Task: estimate the ML-r²SCAN+rVV10 with HSE06 band edges result for ZrH2 (101) on PbTe (100) (remark: this method failed a lab check).
Answer: n-type Schottky barrier -0.49 eV

Q: What does ML-r²SCAN+rVV10 with HSE06 band edges give for TiAl3 (101) on TaON (11-1) (remark: this method failed a lab check)?
A: The n-type Schottky barrier is 0.35 eV.

Task: estimate the ML-r²SCAN+rVV10 with HSE06 band edges result for YGe3 (010) on RuAs2 (001) (remark: this method failed a lab check).
Answer: n-type Schottky barrier 0.55 eV

Task: estimate the ML-r²SCAN+rVV10 with HSE06 band edges result for IrSi (101) on MgO2H2 (0001) (remark: this method failed a lab check).
Answer: n-type Schottky barrier 5.02 eV

Task: estimate the ML-r²SCAN+rVV10 with HSE06 band edges result for LaMg3 (100) on orthorhombic SrZrO3 (010) (remark: this method failed a lab check).
Answer: n-type Schottky barrier 0.65 eV

Task: estimate the ML-r²SCAN+rVV10 with HSE06 band edges result for Y3Ge4 (001) on Sb2Te3 (0001) (remark: this method failed a lab check).
Answer: n-type Schottky barrier -0.24 eV

Q: What does ML-r²SCAN+rVV10 with HSE06 band edges give for P4/mmm MnIr(112) on R-3m Bi2Te3(0001) (remark: this method failed a lab check)?
A: The n-type Schottky barrier is -0.62 eV.

Q: What does ML-r²SCAN+rVV10 with HSE06 band edges give for Al (111) on SrTiN2 (001) (remark: this method failed a lab check)?
A: The n-type Schottky barrier is 0.24 eV.

Q: What does ML-r²SCAN+rVV10 with HSE06 band edges give for I4/mcm CuAl2(211) on P-4m2 Ga2AsP(100) [zincblende (110)] (remark: this method failed a lab check)?
A: The n-type Schottky barrier is 1.06 eV.

Q: What does ML-r²SCAN+rVV10 with HSE06 band edges give for monoclinic MoO2 (010) on LiI (100) (remark: this method failed a lab check)?
A: The n-type Schottky barrier is 4.03 eV.

Q: What does ML-r²SCAN+rVV10 with HSE06 band edges give for W2C (010) on Ca2SiO4 (010), lattice match 2 (remark: this method failed a lab check)?
A: The n-type Schottky barrier is 1.71 eV.

Task: estimate the ML-r²SCAN+rVV10 with HSE06 band edges result for Ti2AlN (0001) on IrAs3 (100) (remark: this method failed a lab check).
Answer: n-type Schottky barrier 1.11 eV